## RbGeAsO (Pmm2)
ML-DFT-r2SCAN results
formation energy: -1.02 eV/atom

## MnPtGa2O6 (P-31m)
ML-r2SCAN+U results
formation energy: -1.70 eV/atom

## ScMgRuPt (F-43m)
ML-DFT-r2SCAN results
formation energy: -0.74 eV/atom

## Tb2Mg12Ga4Ge2Ir2Pd5 (R3m)
ML-DFT-r2SCAN results
formation energy: -0.58 eV/atom

## Bi6TiO8(SbO4)2 (C2)
ML-DFT-r2SCAN results
formation energy: -1.63 eV/atom

## Ba2AuPt4Ge3 (P-4m2)
ML-DFT-r2SCAN results
formation energy: -0.72 eV/atom

## Au2Ti6N5 (R-3m)
ML-DFT-r2SCAN results
formation energy: -1.57 eV/atom

## AlV13O18 (P-1)
ML-r2SCAN+U results
formation energy: -2.46 eV/atom

## Y6P2Te3Se (C2/m)
ML-r2SCAN+rVV10 results
formation energy: -1.83 eV/atom

## Cu2Sn2Se3S3O24 (P-1)
ML-DFT-r2SCAN results
formation energy: -1.10 eV/atom

## CsCaP3O9 (Pnma)
ML-DFT-r2SCAN results
formation energy: -2.66 eV/atom

## In2SiS5 (P2_1)
ML-DFT-HSE06 results
formation energy: -0.68 eV/atom

## MgPd2In4 (R-3m)
ML-DFT-r2SCAN results
formation energy: -0.42 eV/atom

## CsCrP2O4S3 (C2)
ML-r2SCAN+rVV10 results
formation energy: -1.70 eV/atom

## Cr3MnIn2 (Pmma)
ML-DFT-PBEsol results
formation energy: 0.25 eV/atom

## Zr8Ta2SnC7 (P2)
ML-DFT-r2SCAN results
formation energy: -0.87 eV/atom